# Values estimated by a neural network for real and hypothetical materials

Q: What does ML-DFT (r2SCAN) give for Zn7Ga4Hg2N4O9 in Cmc21?
A: The average electron effective mass is 0.179 m_0.

Task: estimate the ML-r²SCAN, without spin-orbit coupling, over all directions result for CaGaFe2O5(OH) in P-1.
Answer: average electron effective mass 6.9 m_0